Neural-network predictions for known or invented materials (not first-principles results):

an ML model of the study of a defect (r2SCAN, against HSE06's band edges, with one trapped carrier's self-interaction removed) run on Nd3AlO6 in R-3, interstitial Al (Al(i)) (remark: further charges may be stable) finished: mid-gap defect formation energy in the most favourable chemical-potential limit = 0.01 eV
ML-r2SCAN meta-GGA run on interface between Os and N-terminated diamond(001) finished: interfacial energy γ = 4.77 J/m2
ML-r2SCAN meta-GGA run on La3Ta2C6 in I4/mmm, neutral C vacancy (VC), C-rich regime finished: formation energy E_f = 0.38 eV
ML-r2SCAN+rVV10 run on TiS2 in P63/mmc (remark: without LO-TO splitting) finished: ω_max(Γ) = 399 cm⁻¹